Estimated by a model fitted to DFT

crystal & functional & remark & work of separation [J/m²] \\
\hline
Cmcm CaTi$_2$O$_4$(001)/Im$\bar{3}$m Mo(110) stack & ML-predicted r2SCAN+rVV10 & - & 2.38 \\
I4/mcm Ta$_2$Ni(211)/Fm$\bar{3}$m CsH(110) stack & ML-predicted r2SCAN+rVV10 & this method failed a lab check: work of separation & 1.24 \\
P6$_3$22 Ni$_3$N(11$\bar{2}$1)/P6$_2$22 NbSi$_2$(0001) stack & ML-predicted r2SCAN+rVV10 & - & 4.21 \\
Cmcm BaPdS$_2$(110)/P6$_3$mc AlN(0001)A stack & ML-predicted r2SCAN+rVV10 & - & 1 \\
Pm$\bar{3}$m LiTl(100)/P4$_1$32 Ta$_3$Al$_2$C(100) stack & ML-predicted r2SCAN+rVV10 & - & 2.15 \\
P6$_3$/mmc PdTe(10$\bar{1}$1)/P6$_3$mc CdS(10$\bar{1}$0) stack & ML-predicted r2SCAN+rVV10 & this method failed a lab check: work of separation & 0.73 \\
Fm-3m LaSb(100) on Pnma BiF3(010) & ML-predicted r2SCAN+rVV10 & this method failed a lab check: work of separation & 0.82 \\
Fm-3m SrO(100) on P-3m1 Ge2Sb2Te5(0001) & ML-predicted r2SCAN+rVV10 & - & 0.37 \\
Fm$\bar{3}$m NaCl(100)/C2/m BiSe$_2$(100) stack & ML-predicted r2SCAN+rVV10 & - & 0.25 \\
C2/m TaSb$_2$(10$\bar{1}$)/P6$_3$/mmc Ta$_3$AlC$_2$(0001) stack & ML-predicted r2SCAN+rVV10 & - & 2.46 \\
R32 Ni$_3$Se$_2$(10$\bar{1}$1)/Fm$\bar{3}$m Pb(110) stack & ML-predicted r2SCAN+rVV10 & - & 0.94 \\
P6$_3$/mmc La(0001)/P6/mmm YB$_2$(11$\bar{2}$0) stack & ML-predicted r2SCAN+rVV10 & - & 2.53 \\
Pm$\bar{3}$m Ba$_3$SnO(100)/Fm$\bar{3}$m Pt(110) stack & ML-predicted r2SCAN+rVV10 & - & 3.31 \\
P$\bar{3}$m1 Ni$_2$In$_3$(0001)/F$\bar{4}$3m GaP(110) stack & ML-predicted r2SCAN+rVV10 & this method failed a lab check: work of separation & 1.23 \\
R$\bar{3}$ Mo$_3$Te$_4$(10$\bar{1}$1)/Pbcm TlF(100) stack & ML-predicted r2SCAN+rVV10 & this method failed a lab check: work of separation & 0.36 \\
I4$_1$/amd Mo$_2$N(001)/F$\bar{4}$3m ScNiSb(100) stack & ML-predicted r2SCAN+rVV10 & this method failed a lab check: work of separation & 2.69 \\